ML-r2SCAN+SOC predicts that the magnesium tin carbide Mg6Sn2C (No. 71) has a spin-splitting strength α in the conduction band of 0.0000 eV Å.
ML-r2SCAN+SOC gives the rhodium tin fluoride RhSnF7 (No. 20) a spin-splitting strength α in the conduction band of 0.0534 eV Å.
ML-r2SCAN+SOC predicts that the indium tin selenide InSnSe3 (No. 162) has a spin-splitting strength α in the conduction band of 0.0000 eV Å.
ML-r2SCAN+SOC predicts that Na3YSc2S6 (C2/m) has a spin-splitting strength α in the conduction band of 0.0000 eV Å.
ML-r2SCAN+SOC gives C11H9NO2Se (No. 2) a spin-splitting strength α in the conduction band of 0.0000 eV Å.
ML-r2SCAN+SOC predicts that the strontium yttrium molybdenum oxide Sr3Y2MoO9 (No. 164) has a spin-splitting strength α in the conduction band of 0.0000 eV Å.
ML-r2SCAN+SOC predicts that B2 Ba2 Hg1 O6 (No. 61) has a spin-splitting strength α in the conduction band of 0.0000 eV Å.
ML-r2SCAN+SOC predicts that Ag1 Ga1 S1 Te1 (No. 9) has a spin-splitting strength α in the conduction band of 0.5261 eV Å.
ML-r2SCAN+SOC gives Al2 Ba3 Ge2 O16 Ra1 (No. 15) a spin-splitting strength α in the conduction band of 0.0000 eV Å.
ML-r2SCAN+SOC predicts that C12H12N6O2 (P21/c) has a spin-splitting strength α in the conduction band of 0.0000 eV Å.
ML-r2SCAN+SOC gives Al2 P4 S13 (No. 2) a spin-splitting strength α in the conduction band of 0.0000 eV Å.
ML-r2SCAN+SOC predicts that the yttrium bismuth oxide YBiO3 (No. 62) has a spin-splitting strength α in the conduction band of 0.0000 eV Å.
ML-r2SCAN+SOC predicts that BaBi2Y4O12 (I4/m) has a spin-splitting strength α in the conduction band of 0.0000 eV Å.
ML-r2SCAN+SOC predicts that Cd1 P1 Sb1 (No. 5) has a spin-splitting strength α in the conduction band of 0.2060 eV Å.
ML-r2SCAN+SOC predicts that MgGaBr3 (C2) has a spin-splitting strength α in the conduction band of 0.1049 eV Å.
ML-r2SCAN+SOC predicts that Cd1 F1 K2 P1 (No. 11) has a spin-splitting strength α in the conduction band of 0.0000 eV Å.
ML-r2SCAN+SOC gives the calcium iron fluoride CaFe4F10 (No. 87) a spin-splitting strength α in the conduction band of 0.0000 eV Å.
ML-r2SCAN+SOC predicts that C5H7Cl3N2O (P21/c) has a spin-splitting strength α in the conduction band of 0.0000 eV Å.
ML-r2SCAN+SOC predicts that ordered Si0.75Sn0.25O2 (No. 3) has a spin-splitting strength α in the conduction band of 0.0544 eV Å.
ML-r2SCAN+SOC gives the strontium cerium iodide SrCeI6 (No. 15) a spin-splitting strength α in the conduction band of 0.0000 eV Å.
ML-r2SCAN+SOC gives F6 K1 Rb2 Sb1 (No. 146) a spin-splitting strength α in the conduction band of 0.1290 eV Å.
ML-r2SCAN+SOC gives the cesium potassium tungsten oxide Cs2K2WO5 (No. 136) a spin-splitting strength α in the conduction band of 0.0000 eV Å.
ML-r2SCAN+SOC gives CaTi4Nb6Se8O16 (P-1) a spin-splitting strength α in the conduction band of 0.0000 eV Å.
ML-r2SCAN+SOC gives Cl2 Mg3 O6 Te2 (No. 12) a spin-splitting strength α in the conduction band of 0.0000 eV Å.